A fitted model's guesses for real and hypothetical materials:

TiRe deposited on AlGaSb2(001) by ML-r²SCAN with HSE06 band edges (remark: this method failed a lab check) -> electron barrier 0.5 eV
WB deposited on Si(111), with Ga segregated at the interface by ML-r²SCAN with HSE06 band edges (remark: this method failed a lab check) -> electron barrier 0.6 eV
LaZn4 deposited on AlN(10-10) by ML-r²SCAN with HSE06 band edges (remark: this method failed a lab check) -> electron barrier 2.6 eV
LaNi5 on AlSb(001) by ML-r²SCAN with HSE06 band edges (remark: this method failed a lab check) -> electron barrier 0.7 eV